These calculated values have been blurred a little, so none is exact

molybdenite (molybdenum disulphide) (space group P6₃/mmc), W_{Mo}–Hᵢ center | approximate DFT-HSE06 | E_bind for Fermi energy at mid-gap (energy released on pairing) -0.19 eV
h-boron nitride, Si_{B}–Si_{B} center | approximate DFT-HSE06 (remark: Si_B–Si_B(-2) has rearranged away from the named sites) | E_bind for Si_{B} (q = -1) + Si_{B} (q = -1) ⇌ (Si_{B}-Si_{B}) (q = -2) (energy released on pairing) 0 eV
4H-silicon carbide, Mg_{Si}–P_{C} center | approximate DFT-HSE06 | E_bind for Mg_{Si} (q = -1) + P_{C} (q = +1) ⇌ (Mg_{Si}-P_{C}) (q = 0) (energy released on pairing) 0.96 eV
cubic yttria, Hᵢ–Hᵢ center | approximate DFT-HSE06 | transition level ε(0/2+) measured from the VBM 3.43 eV
c-silicon, Pt_{Si}–Liᵢ center | approximate DFT-HSE06 | E_bind for Pt_{Si} (q = -1) + Liᵢ (q = +1) ⇌ (Pt_{Si}-Liᵢ) (q = 0) (energy released on pairing) 1.15 eV
carbon (space group Fd3̄m), diffusion of C-site Te via C vacancies, diamond-cubic, charge state 0 | approximate DFT-r2SCAN (remark: r2SCAN's barrier changed by -0.51 eV from the smaller supercell to the larger, so it may not be converged in the cell's size) | migration barrier for 3D diffusion 10.65 eV
α-gallium nitride, V_{Ga}–V_{N} center | approximate DFT-HSE06 (remark: a lower state of v_Ga–v_N(+2) may be missing) | E_bind for V_{Ga} (q = +1) + V_{N} (q = +1) ⇌ (V_{Ga}-V_{N}) (q = +2) (energy released on pairing) 1.93 eV
beta-silicon nitride, Mg_{Si}–O_{N} center | approximate DFT-HSE06 | E_bind for Mg_{Si} (q = -2) + O_{N} (q = +1) ⇌ (Mg_{Si}-O_{N}) (q = -1) (energy released on pairing) 2.88 eV
gallium arsenide (space group F4̄3m), O diffusing interstitially, zinc-blende, charge state 0 | approximate DFT-r2SCAN | migration barrier for 3D diffusion 1.7 eV
In2O3 (space group Ia-3), Mo migration by the interstitial mechanism, bixbyite, charge +6 | approximate DFT-r2SCAN (remark: r2SCAN's barrier changed by -0.56 eV from the smaller supercell to the larger, so it may not be converged in the cell's size; In r2SCAN another form that isn't compact lies up to 0.7 eV below the one that the barrier counts from; The lowest form's or the saddle's largest moves, in the smaller cell and then in HSE06, add up to over 0.8 Å, so HSE06's value is less sure) | migration barrier for 3D diffusion 2.16 eV
HZO (space group Pc), V_{Zr}–Hᵢ center, ordered mixed crystal | approximate DFT-HSE06 (remark: the host may rearrange around v_Zr–H_i(0)) | transition level ε(1−/0) measured down from the CBM 3.44 eV
α-quartz silica, N_{O}–Cuᵢ center | approximate DFT-HSE06 | transition level ε(0/1+) measured from the VBM 3.2 eV
monoclinic zirconium dioxide (space group P2₁/c), N_{O}–Sr_{Zr} center | approximate DFT-HSE06 (remark: N_O–Sr_Zr(0) has rearranged away from the named sites; the host may rearrange around N_O–Sr_Zr(0); the host may rearrange around Sr_Zr(0)) | E_bind for neutral pair from neutral constituents (energy released on pairing) 2.98 eV
magnesium oxide (space group Fm3̄m), Ga_{Mg}–V_{Mg} center | approximate DFT-HSE06 | transition level ε(0/1+) measured from the VBM 0.34 eV
alpha-aluminum oxide (space group R3̄c), C_{O}–C_{O} center | approximate DFT-HSE06 (remark: a level of C_O–C_O may be missing) | E_bind for C_{O} (q = -1) + C_{O} (q = 0) ⇌ (C_{O}-C_{O}) (q = -1) (energy released on pairing) 2.71 eV
baddeleyite-type hafnia, Sc_{Hf}–Ta_{Hf} center | approximate DFT-HSE06 | transition level ε(1−/0) measured from the VBM 4.99 eV